Surrogate-model predictions

bixbyite Y2O3, Ba on interstitial sites with charge +2
functional: ML-r2SCAN
migration energy: 1.85 eV

monoclinic Ga2O3, empty Ga lattice site in the first coordination shell of P on the Ga sublattice
functional: surrogate HSE06
remark: shallow levels aren't counted
thermodynamic +2/+1 level above the valence band: 0.89 eV

wurtzite GaN, Lu substituting for Ga next to substitutional Zn on the Ga sublattice
functional: estimated HSE06
binding energy with the Fermi level at mid-gap: 0.05 eV

4H-SiC in P63mc, Cl on Si's site next to vanadium (V, which isn't a vacancy) on Si's site
functional: ML-estimated HSE
pairing energy for Fermi level at the valence band maximum (energy released on pairing): -0.92 eV

antiferrodistortive SrTiO3, lithium at a strontium site paired with lutetium at a strontium site
functional: ML-predicted HSE06
remark: shallow levels aren't counted
+1/0 ionization level above the VBM: 0.31 eV

HfO2 in P21/c, W atom at an interstitial site carrying total charge +3, monoclinic
functional: estimated r2SCAN
migration barrier: 2.9 eV

zinc-blende GaAs, substitutional Ge on the Ga site and the Cu_Ga substitutional defect on neighbouring sites
functional: ML-HSE06
remark: shallow levels aren't counted
ε(0/-1) referenced to the valence band edge: 0.26 eV

α-Al2O3, Cl_O-Li_Al pair
functional: ML-HSE06
remark: shallow levels aren't counted
+1/0 thermodynamic level (from VBM): 1.26 eV

monoclinic ZrO2, Ba replacing a Zr atom paired with W on the Zr site
functional: ML-predicted HSE06
remark: shallow levels aren't counted
position of the +2/0 level above the VBM: 1.11 eV

TiN, Sc on the Ti site paired with a Ti vacancy, rock-salt
functional: ML-predicted r2SCAN
migration barrier: 3.86 eV

In0.5Ga0.5As, with In and Ga in alternate (001) planes (the real alloy is mostly random), Sn on Ga's site next to interstitial Cr
functional: surrogate HSE06
binding energy (positive if they attract) (Fermi level at the valence band's top): -0.46 eV

α-quartz SiO2 in P3221, single Ag atom replacing Si paired with a single Ga atom replacing Si at nearest-neighbour distance
functional: ML-predicted HSE06
remark: shallow levels aren't counted
transition level for -3/-4 relative to the VBM: 5.18 eV

rutile GeO2, single Sb atom replacing Ge next to C on the O sublattice
functional: ML-predicted HSE06
energy released by the reaction C_O(+6) + Sb_Ge(+1) → C_O–Sb_Ge(+7): -2.15 eV

zinc-blende ZnTe, interstitial P atom carrying total charge -1
functional: surrogate r2SCAN
rate-limiting migration barrier: 0.7 eV

wurtzite AlN, complex of Mn replacing an Al atom and substitutional Y on the Al sublattice
functional: surrogate HSE06
remark: shallow levels aren't counted
+1/0 transition level relative to the CBM (downward): 4.27 eV

beta-Si3N4 in P63/m, B on Si's site next to interstitial Si
functional: ML-predicted HSE06
remark: shallow levels aren't counted
ε(+2/+1) measured down from the conduction band edge: 5.74 eV

hexagonal La2O3, nearest-neighbour configuration of one Cu atom in an interstitial position and a single P atom replacing La
functional: ML-predicted HSE06
binding energy (positive if they attract) (between neutral defects): 1.45 eV

diamond cubic Si, Pd substituting for Si paired with a Pd_Si substitution
functional: ML-estimated HSE06
complex binding energy, Pd_Si(+1) + Pd_Si(+1) → Pd_Si–Pd_Si(+2): 0.89 eV

AlAs in F-43m, migration of interstitial W, zinc-blende, charge +4
functional: ML-estimated r2SCAN
migration barrier: 1.77 eV

C in Fd-3m, single Cu interstitial immediately neighbouring O at a site normally held by C
functional: surrogate HSE06
remark: shallow levels aren't counted
(0/-1) level measured from the valence band maximum: 3.2 eV

cuprite Cu2O, complex of gallium at a copper site and a hydrogen interstitial
functional: ML-estimated HSE06
binding energy with the Fermi level at the conduction band's bottom: -0.55 eV

YF3 in Pnma, interstitial Zr [+2], orthorhombic
functional: estimated HSE06
long-range migration barrier: 1.62 eV

zinc-blende ZnS, N interstitial in the 0 charge state
functional: surrogate r2SCAN
long-range migration barrier: 1.52 eV

2H-MoS2 in P63/mmc, one Re atom in place of a host Mo atom adjacent to one Li atom in an interstitial position
functional: ML-predicted HSE06
binding energy in the neutral charge state: -0.05 eV